Estimated by a model fitted to DFT

We ran estimated r2SCAN+rVV10 on tetragonal InGaAs₂ (100) [zincblende (110)] on tetragonal BaTiO₃ (100) and found that its work of separation is 0.69 J/m². We ran estimated r2SCAN+rVV10 on trigonal CaZn₂P₂ (0001) on cubic HfO₂ (111) and found that its work of separation is 0.53 J/m². We ran estimated r2SCAN+rVV10 on tetragonal FePd (001) on rhombohedral B₁₃C₂ (0001) and found that its work of separation is 4.49 J/m². We ran estimated r2SCAN+rVV10 on the SiC (110) (zinc blende structure)/Sr (001) interface (remark: this method failed its lab check) and found that its work of separation is 1.92 J/m². When Pb(001) on SrMoO3(110) (cubic perovskite structure) is calculated with estimated r2SCAN+rVV10 (remark: this method has passed no lab check, and failed one on pairs that react), the work of separation is 0.67 J/m². When R-3m BaNiF6(10-10) on I41/a CaMoO4(112) is calculated with estimated r2SCAN+rVV10, the work of separation is 0.63 J/m². We ran estimated r2SCAN+rVV10 on P6/mmm LaZn5(10-10) on R3m NiS(11-20) and found that its work of separation is 2.55 J/m². We ran estimated r2SCAN+rVV10 on hexagonal Zr (101̄1) on orthorhombic FeAs₂ (010) (remark: this method failed a lab check: work of separation) and found that its work of separation is 3.46 J/m². When cubic ScAl₃ (111) on rhombohedral CaSnF₆ (112̄0) is calculated with estimated r2SCAN+rVV10 (remark: this method failed a lab check: work of separation), the work of separation is 1.97 J/m². We ran estimated r2SCAN+rVV10 on hexagonal MoP (0001) on tetragonal Nb₄O₅ (101) and found that its work of separation is 3.3 J/m². We ran estimated r2SCAN+rVV10 on hexagonal Hf (101̄0) on orthorhombic NiGe (001) and found that its work of separation is 3.77 J/m². We ran estimated r2SCAN+rVV10 on cubic Cu₃Au (100) on orthorhombic KAuO₂ (010) (remark: this method failed a lab check: work of separation) and found that its work of separation is 0.35 J/m². We ran estimated r2SCAN+rVV10 on hexagonal Re (0001) on orthorhombic LaRhO₃ (110) (remark: this method failed a lab check: work of separation) and found that its work of separation is 2.93 J/m². We ran estimated r2SCAN+rVV10 on orthorhombic ZrGe (110) on orthorhombic NbB (010) and found that its work of separation is 3.5 J/m². We ran estimated r2SCAN+rVV10 on cubic MgPd (110) on cubic Li₂Te (111) (remark: this method failed a lab check: work of separation) and found that its work of separation is 0.68 J/m². When cubic YH₂ (110) on rhombohedral NaNO₃ (101̄1) is calculated with estimated r2SCAN+rVV10 (remark: this method failed a lab check: work of separation), the work of separation is 1.24 J/m². When cubic TiPtGe (110) on trigonal Ba₃MgNb₂O₉ (112̄0) is calculated with estimated r2SCAN+rVV10, the work of separation is 2.06 J/m². We ran estimated r2SCAN+rVV10 on orthorhombic WP₂ (021) on cubic SrSe (100) (remark: this method failed a lab check: work of separation) and found that its work of separation is 0.56 J/m². When monoclinic Nb₂Se (100) on orthorhombic Te₂SO₇ (010) is calculated with estimated r2SCAN+rVV10 (remark: this method failed a lab check: work of separation), the work of separation is 0.56 J/m². When rhombohedral NiS (101̄1) on cubic BaSnO₃ (100) is calculated with estimated r2SCAN+rVV10 (remark: this method failed a lab check: work of separation), the work of separation is 0.96 J/m². We ran estimated r2SCAN+rVV10 on tetragonal Sm₂O₂Te (101) on rhombohedral Ba₂NF (0001) and found that its work of separation is 0.83 J/m². We ran estimated r2SCAN+rVV10 on Al(111) on Ta-ended TaN(0001) (tungsten carbide structure) (remark: this method has passed no lab check, and failed one on pairs that react) and found that its work of separation is 4.42 J/m². When hexagonal Pt₂Si₃ (0001) on tetragonal In (110) is calculated with estimated r2SCAN+rVV10, the work of separation is 1.95 J/m². When P-3m1 HfS2(0001) on Fd-3m C(111) is calculated with estimated r2SCAN+rVV10, the work of separation is 2.11 J/m². When orthorhombic PbBr₂ (001) on hexagonal BaAgSb (0001) is calculated with estimated r2SCAN+rVV10, the work of separation is 0.77 J/m². When tetragonal ZrS (001) on hexagonal Re (101̄0) is calculated with estimated r2SCAN+rVV10, the work of separation is 2.2 J/m². When Fm-3m Th(100) on P63/mmc MoS2(0001) is calculated with estimated r2SCAN+rVV10 (remark: this method failed a lab check: work of separation), the work of separation is 1.32 J/m². We ran estimated r2SCAN+rVV10 on P6/mmm LaCu2(0001) on C2/c LuNbO4(010) (remark: this method failed a lab check: work of separation) and found that its work of separation is 1.2 J/m². We ran estimated r2SCAN+rVV10 on rhombohedral TlErS₂ (0001) on orthorhombic YCuS₂ (001) and found that its work of separation is 0.48 J/m². We ran estimated r2SCAN+rVV10 on cubic Y₂C₃ (110) on cubic Mo₃Si (110) and found that its work of separation is 3.85 J/m². When cubic CeO₂ (111) on monoclinic LaVO₄ (010) is calculated with estimated r2SCAN+rVV10, the work of separation is 0.81 J/m². We ran estimated r2SCAN+rVV10 on P63/mmc PtSn(10-11) on Fd-3m Ti2C(100) and found that its work of separation is 3.16 J/m².